{"formula": "Pt3Sn(111) on SrMoO4(112) (scheelite structure)", "xc": "ML-r2SCAN+rVV10 with HSE06 band edges", "n-type barrier height [eV]": 1.58}
{"formula": "In0.875Ga0.125As/Al0.5Ga0.5As0.5P0.5 on GaAs(110)", "xc": "ML-HSE06 with spin–orbit coupling", "remark": "this method failed a lab check", "valence band offset ΔEv (positive if lower in Al₀.₅Ga₀.₅As₀.₅P₀.₅) [eV]": 0.81}
{"formula": "ordered Ba₆Ca₂Sn₂Te₂.₂₅Se₆.₇₅", "sg": "P4̄2₁m", "xc": "ML-HSE06 hybrid DFT", "electronic dielectric constant": 6.60}
{"formula": "amorphous Ti–Ta–Nb–O (14.7 at.% Ti, 11.3 at.% Ta, 4.6 at.% Nb and 69.3 at.% O)", "xc": "ML-r2SCAN+rVV10", "remark": "a learned potential made the glass", "mass density [g/cm3]": 5.58}
{"formula": "Sr₂BNpO₆", "sg": "P2₁/c", "xc": "ML-r2SCAN meta-GGA", "remark": "without LO-TO splitting", "highest Γ-point phonon frequency [cm-1]": 1041}
{"formula": "CdIn₄P₄S", "sg": "R3m", "case": "antisite P on the S sublattice (P_{S})", "xc": "ML-r2SCAN+rVV10 with HSE06 band edges", "remark": "further charges may be stable", "(-/0) level relative to the valence band maximum [eV]": 0.04}
{"formula": "ScBiO₄", "sg": "C2/c", "case": "neutral vacancy on the Bi sublattice (V_{Bi}), Bi-rich", "xc": "ML-r2SCAN meta-GGA", "energy of formation [eV]": 6.80}
{"formula": "B33 ZrPd", "case": "neutral vacancy on the Zr sublattice (V_{Zr}), Zr-rich", "xc": "ML-r2SCAN meta-GGA", "energy of formation [eV]": 3.03}
{"formula": "Li3GdS3", "sg": "P-31m", "case": "(10-10) surface", "xc": "ML-r2SCAN+rVV10", "surface energy [J/m2]": 0.61}
{"formula": "film of NiO(100) on trigonal SiO₂(101̄0), lattice match 3", "xc": "ML-r2SCAN+rVV10 with HSE06 band edges", "valence band offset ΔEv (positive if lower in SiO₂) [eV]": 1.91}
{"formula": "β-Al0.75Lu1.25O3/β-Al1.5In0.25Ga0.25O3 on β-Al0.75Ga1.25O3(010)", "xc": "an ML model of a dielectric-dependent hybrid with spin–orbit coupling", "remark": "this method failed a lab check", "valence band offset ΔEv (positive if lower in β-Al₁.₅In₀.₂₅Ga₀.₂₅O₃) [eV]": 0.73}
{"formula": "Ba₆Bi₂O", "sg": "P2₁/c", "xc": "ML-r2SCAN+rVV10", "shear elastic modulus [GPa]": 11.4}
{"formula": "Nd₂O₂S", "sg": "P3̄m1", "case": "O–S antisite pair, charge: 0", "xc": "ML-r2SCAN meta-GGA", "ΔE for site exchange of a nearby atom pair [eV]": 3.39}
{"formula": "IrF₃", "sg": "R3̄c", "case": "at 300 kelvin", "xc": "ML-r2SCAN meta-GGA", "lattice thermal conductivity without isotope scattering [W m⁻¹ K⁻¹]": 27.3}
{"formula": "Ca2Br5", "sg": "Ibam", "xc": "ML-r2SCAN+rVV10", "ΔHf [eV atom⁻¹]": -1.94}
{"formula": "Ba₂YCa", "sg": "Immm", "xc": "ML-r2SCAN meta-GGA", "predicted electronic band gap [eV]": 0.00}
{"formula": "film of WSe₂(0001) on RbTbS₂(101̄1)", "xc": "ML-r2SCAN+rVV10 with HSE06 band edges", "remark": "4f levels left out", "valence band offset ΔEv (positive if lower in RbTbS₂) [eV]": 0.45}
{"formula": "amorphous CoHfSiP (atomic ratio Co:Hf:Si:P = 75:15:6:4)", "xc": "ML-r2SCAN meta-GGA", "remark": "a learned potential made the glass", "formation energy E_f [eV atom⁻¹]": -0.13}
{"formula": "Zn3TeSe2", "sg": "Cc", "case": "Ni on Zn's site", "xc": "ML-r2SCAN with HSE06 band edges", "remark": "further charges may be stable", "(-/0) level relative to the valence band maximum [eV]": 1.53}
{"formula": "ScTi₂CrS₈", "sg": "Fmmm", "xc": "ML-r2SCAN meta-GGA", "electron-phonon resistivity at 300 K [μΩ cm]": 103}
{"formula": "K(110)/Ti-terminated Ti₂GaC(0001) (211 MAX structure) interface", "xc": "ML-r2SCAN+rVV10", "remark": "this method failed a lab check", "work of separation [J/m2]": 1.11}
{"formula": "amorphous Si–La–Ti–O–N (28.8 at.% Si, 6.2 at.% La, 1.5 at.% Ti, 50.8 at.% O and 12.7 at.% N)", "xc": "an ML model of a learned potential", "mass density [g/cm3]": 3.22}
{"formula": "Sr₄CoUO₈", "sg": "Cmmm", "xc": "ML-r2SCAN+U", "B0 [GPa]": 110}
{"formula": "YbCTeO5", "sg": "Pbca", "case": "neutral O vacancy, O-rich", "xc": "ML-r2SCAN meta-GGA", "energy of formation [eV]": 2.62}